Estimated by a model fitted to DFT

a film of iron(110) on Nb<sub>3</sub>Se<sub>4</sub>(10-10) was studied in surrogate r²SCAN+rVV10, where its work of separation equals 1.99 J/m².
Within surrogate r²SCAN+rVV10, a film of ditungsten boride (211) on tungsten disilicide (101) is found to have a work of separation of 4.41 J/m².